## YTa4S8 (space group P63/mmc), neutral S vacancy, S-rich
ML-r2SCAN meta-GGA results
defect formation energy: 4.0 eV

## orthorhombic AsCoHf(010) slab (space group Pnma)
an ML model of the study of adsorption in HSE06 (starting from r²SCAN's structures) results
energy of hydrogen adsorption with the Heyd–Scuseria–Ernzerhof (HSE06) functional: -1.2 eV

## Y2Fe4Co13 (space group R3m)
ML-r2SCAN meta-GGA results
unscreened plasma frequency: 3.5 eV

## Fm-3m Ir(100) on F-43m AlP(110)
ML-r²SCAN+rVV10 with HSE06 band edges results
remark: this method failed a lab check
ΦBn: 0.7 eV